# Learned estimates of DFT results for materials that may not exist

We ran ML-HSE06 on TaSc3C2 (space group P21/m, No. 11) and found that its predicted energy band gap is 0.0 eV.
When 2L-NbNi2Te3 is calculated with ML-r2SCAN+rVV10 (remark: this method failed a lab check), the separation energy per unit area is 0.36 J m⁻².
We ran ML-r2SCAN+rVV10 on TiP2O2Cs6 (space group P-3m1) and found that its predicted energy band gap is 1.3 eV.
We ran ML-r2SCAN+rVV10 with HSE06 band edges on monolayer arsenene on TiC(100) (remark: this method failed a lab check) and found that its φBn is 0.7 eV.
We ran an ML model of the study of adsorption in HSE06+D4 (starting from r2SCAN's structures) on a SnPbTe3(0 1 0) slab (space group Pnma, No. 62) and found that its ΔE_O* (HSE06+D4) is 1.5 eV.
When Ba6PSe2Cl3 (space group C2/m) is calculated with ML-HSE06, the predicted energy band gap is 0.0 eV.
We ran ML-HSE06 on the (0001) surface of CaTiN2 (space group R-3m) (from the bulk band edges) and found that its valence band maximum below the vacuum level is 2.1 eV.
We ran ML-r2SCAN+rVV10 on the ZrS3 monolayer/Hf (10-10) interface and found that its unrelaxed interfacial cleavage energy is 6.5 J m⁻².
We ran ML-r2SCAN+rVV10 on GaAc4AtN2Cl7 (space group P-1, No. 2) and found that its mh* is 5 m_e.
When a RhLa2Se(10-10) slab (space group P63/mmc, No. 194) is calculated with ML-r²SCAN, the surface energy per unit area is 0.7 J m⁻².
When a neutral O vacancy in La4MgTi3O12 (space group P-1) (O-rich) is calculated with ML-r²SCAN, the E_f is 6.4 eV.
When the interface between Os and 4H-SiC (0001) is calculated with ML-r2SCAN with HSE06 band edges (remark: this method failed a lab check), the φBn is 2.1 eV.